C15H16I2N2Be (space group P-1, triclinic) by ML-r²SCAN + SOC → conduction-band spin splitting 0.0 meV
K5Li5Ag2C2O10 (space group Pmm2, orthorhombic) by ML-r²SCAN + SOC → conduction-band spin splitting 0.0 meV
Rb2SiCl2F4 (space group I4/mmm, tetragonal) by ML-r²SCAN + SOC → conduction-band spin splitting 0.0 meV
Rb2HfTeO6 (space group P-1, triclinic) by ML-r²SCAN + SOC → conduction-band spin splitting 0.0 meV
MgGaAlTe2Se2 (space group C2) by ML-r²SCAN + SOC → conduction-band spin splitting 0.1 meV
Rb4CuAuAs2 (space group C2/m, monoclinic) by ML-r²SCAN + SOC → conduction-band spin splitting 0.0 meV
SrSbScSe3 (space group R3c) by ML-r²SCAN + SOC → conduction-band spin splitting 34.3 meV
EuO(NO3) (space group Aem2, orthorhombic) by ML-r²SCAN + SOC → conduction-band spin splitting 0.3 meV
La2Zr2O7 (space group Fd-3m, cubic) by ML-r²SCAN + SOC → conduction-band spin splitting 0.0 meV
Ba2CuScO4 (space group P4/mmm, tetragonal) by ML-r²SCAN + SOC → conduction-band spin splitting 0.0 meV
Cs2NaTlBr6 (space group Fm-3m) by ML-r²SCAN + SOC → conduction-band spin splitting 0.0 meV
Rb2CaZnAs2 (space group I-43m, cubic) by ML-r²SCAN + SOC → conduction-band spin splitting 0.0 meV
Cs2TeBr4I2 (space group I4/mmm, tetragonal) by ML-r²SCAN + SOC → conduction-band spin splitting 0.0 meV
La3Y3TiV9O31F5 (space group P-1, triclinic) by ML-r²SCAN + SOC → conduction-band spin splitting 0.0 meV
Si26H24Cl6Ga2P2 (space group P-1) by ML-r²SCAN + SOC → conduction-band spin splitting 0.0 meV
GdSiPN4 (space group I-4, tetragonal) by ML-r²SCAN + SOC → conduction-band spin splitting 15.8 meV
Rb2Ag2TiTe4 (space group C222, orthorhombic) by ML-r²SCAN + SOC → conduction-band spin splitting 0.0 meV
Cs4SnSiSe6 (space group Cm, monoclinic) by ML-r²SCAN + SOC → conduction-band spin splitting 0.1 meV
CaTi2O2(AsO4)2 (space group Fdd2, orthorhombic) by ML-r²SCAN + SOC → conduction-band spin splitting 0.0 meV
SrAgYTe3 (space group Pnma, orthorhombic) by ML-r²SCAN + SOC → conduction-band spin splitting 0.0 meV
CaAl2Br8 (space group C2/m, monoclinic) by ML-r²SCAN + SOC → conduction-band spin splitting 0.0 meV
K2LiScF6 (space group Fm-3m, cubic) by ML-r²SCAN + SOC → conduction-band spin splitting 0.0 meV
Tm2AgGaSe5 (space group Cmc21) by ML-r²SCAN + SOC → conduction-band spin splitting 0.0 meV
SrYb(CN2)Br2 (space group R-3m, rhombohedral) by ML-r²SCAN + SOC → conduction-band spin splitting 0.0 meV